Estimated by a model fitted to DFT

Within ML-DFT-HSE06, Y substituting for Si next to an interstitial vanadium atom in α-quartz silica (remark: shallow levels aren't counted) is found to have a transition level ε(1-/2-) measured from the VBM of 7.6 eV.
A substitutional Al atom next to an interstitial Cl atom in germanium (Ge) was studied in estimated DFT-HSE06, where its pair binding energy ((Al_Ge-Cl_i)^0 from Al_Ge^1- + Cl_i^1+, > 0 is attractive) equals 0.9 eV.
Lu on Hf's site next to interstitial C in monoclinic HfO2 [P21/c] was studied in surrogate DFT-HSE06, where its pair binding energy (neutral pair from neutral constituents, > 0 is attractive) equals 3.17 eV.
Within ML-DFT-HSE06, Se substituting for O next to Zn substituting for Y in cubic yttria is found to have a pair binding energy ((Se_O-Zn_Y)^1+ from Se_O^2+ + Zn_Y^1-, > 0 is attractive) of 2.23 eV.
Sb substituting for Si next to antisite Si on the C sublattice in 4H-silicon carbide [No. 186] was studied in estimated DFT-HSE06, where its pair binding energy ((Sb_Si-Si_C)^1+ from Sb_Si^1+ + Si_C^0, > 0 is attractive) equals 0.16 eV.
Within estimated DFT-HSE06, Be substituting for Al next to Li substituting for Al in corundum (aluminum oxide) is found to have a pair binding energy ((Be_Al-Li_Al)^3- from Be_Al^1- + Li_Al^2-, > 0 is attractive) of -0.94 eV.
As on Be's site next to N on O's site in wurtzite BeO [P63mc] was studied in surrogate DFT-HSE06, where its pair binding energy ((As_Be-N_O)^2- from As_Be^1- + N_O^1-, > 0 is attractive) equals 0.13 eV.
In substituting for Sn next to Zr substituting for Sn in rutile tin dioxide was studied in ML-DFT-HSE06, where its pair binding energy ((In_Sn-Zr_Sn)^1- from In_Sn^1- + Zr_Sn^0, > 0 is attractive) equals 0.12 eV.
Within surrogate DFT-r2SCAN, diffusion of the Cu_N-V_N complex in titanium nitride (TiN) is found to have a migration barrier of 3.29 eV.
A N interstitial next to an interstitial Ni atom in aluminum nitride (AlN) was studied in ML-estimated DFT-HSE06, where its pair binding energy ((N_i-Ni_i)^0 from N_i^0 + Ni_i^0, > 0 is attractive) equals 1.47 eV.
Diffusion of the Ca_Ti-V_Ti complex in anatase titanium dioxide [No. 141] (-6 charge state) was studied in ML-DFT-HSE06, where its migration barrier equals 2.24 eV.
Within estimated DFT-HSE06, Cu on Zn's site next to Fe on Zn's site in wurtzite ZnO [P63mc] is found to have a pair binding energy (neutral pair from neutral constituents, > 0 is attractive) of 0.24 eV.
Na substituting for In next to an interstitial F atom in bixbyite indium(III) oxide was studied in estimated DFT-HSE06, where its pair binding energy ((Na_In-F_i)^1+ from Na_In^1+ + F_i^0, > 0 is attractive) equals 1.16 eV.
F substituting for O next to Ga substituting for Zr in ordered Hf0.5Zr0.5O2 [No. 7] (ordered alloy structure) was studied in ML-DFT-HSE06, where its pair binding energy ((F_O-Ga_Zr)^1+ from F_O^1+ + Ga_Zr^0, > 0 is attractive) equals 0.26 eV.
C substituting for P next to Sr substituting for Ga in gallium phosphide (GaP) was studied in ML-DFT-HSE06, where its pair binding energy ((C_P-Sr_Ga)^2- from C_P^1- + Sr_Ga^1-, > 0 is attractive) equals -0.17 eV.
Within ML-DFT-HSE06, Fe substituting for Ga next to Y substituting for Ga in gallium nitride (GaN) is found to have a pair binding energy (neutral pair from neutral constituents, > 0 is attractive) of 0.07 eV.
Sn migration by the interstitial mechanism in ZnTe [F-43m] (zinc-blende, charge +2) was studied in ML-DFT-r2SCAN, where its migration barrier equals 1.08 eV.
Within ML-predicted DFT-HSE06, I substituting for N next to an interstitial Ni atom in disilicon dinitride oxide (Si2N2O) [No. 36] is found to have a pair binding energy (n-type limit, EF = Ec, > 0 is attractive) of 0.07 eV.
Te substituting for O next to an interstitial Cl atom in β-gallium(III) oxide was studied in ML-estimated DFT-HSE06 (remark: shallow levels aren't counted), where its transition level ε(5+/3+) measured down from the CBM equals 3.59 eV.
Within ML-DFT-HSE06, a substitutional In atom next to a substitutional In atom in diamond (carbon) is found to have a pair binding energy ((In_C-In_C)^1- from In_C^1- + In_C^0, > 0 is attractive) of 0.95 eV.
Interstitial H next to interstitial N in rutile GeO2 [P42/mnm] was studied in ML-estimated DFT-HSE06, where its pair binding energy (EF = Ev + Eg/2, > 0 is attractive) equals 1.11 eV.
Ge substituting for Ga next to O substituting for As in gallium arsenide (GaAs) was studied in ML-estimated DFT-HSE06, where its pair binding energy ((Ge_Ga-O_As)^0 from Ge_Ga^1+ + O_As^1-, > 0 is attractive) equals 1 eV.
Within estimated DFT-HSE06, Cl hopping between interstitial positions in magnesium oxide (MgO) (+1 charge state) is found to have a migration barrier of 1.3 eV.
Ge hopping between interstitial positions in rhombohedral LAO [No. 167] (neutral) was studied in estimated DFT-HSE06, where its migration barrier equals 0.91 eV.